# Predictions of a model fitted to DFT for possibly hypothetical materials (not simulated directly)

* Cd(0001) in contact with Mo-terminated A15-structured Mo3Si(110): ML-r2SCAN+rVV10 (remark: this method failed a lab check) interface separation energy 2.62 J/m²
* Os(0001) in contact with Fe2P-structured Pd2Si(0001): ML-r2SCAN+rVV10 (remark: this method failed a lab check) interface separation energy 3.67 J/m²
* Au(111) in contact with orthorhombic perovskite-structured LaInO3(010): ML-r2SCAN+rVV10 (remark: this method failed a lab check) interface separation energy 1.47 J/m²
* Nb(110) in contact with TiSi2(111) (C49 type): ML-r2SCAN+rVV10 (remark: this method failed a lab check) interface separation energy 3.99 J/m²
* Cu(111) on Pt2Si(101) (ThH2 structure): ML-r2SCAN+rVV10 (remark: this method failed a lab check) interface separation energy 2.87 J/m²
* Al(111) on CaWO4(112) (scheelite structure): ML-r2SCAN+rVV10 (remark: this method failed a lab check) interface separation energy 0.63 J/m²
* Os(0001) on C-ended Ti3AlC(001) (antiperovskite structure): ML-r2SCAN+rVV10 (remark: this method failed a lab check) interface separation energy 4.67 J/m²
* Au(111) on CoSi(001) (FeSi structure): ML-r2SCAN+rVV10 (remark: this method failed a lab check) interface separation energy 2.49 J/m²
* K(110) in contact with Ti-terminated 211 MAX-structured Ti2AlN(0001): ML-r2SCAN+rVV10 (remark: this method failed a lab check) interface separation energy 1.17 J/m²
* Ni(111) in contact with Sr-terminated cubic perovskite-structured SrVO3(001): ML-r2SCAN+rVV10 (remark: this method failed a lab check) interface separation energy 1.24 J/m²
* Co(0001) in contact with C-terminated antiperovskite-structured Ti3AlC(001): ML-r2SCAN+rVV10 (remark: this method failed a lab check) interface separation energy 3.85 J/m²
* Fe(110) in contact with Zr-terminated orthorhombic perovskite-structured CaZrO3(010): ML-r2SCAN+rVV10 (remark: this method failed a lab check) interface separation energy 1.76 J/m²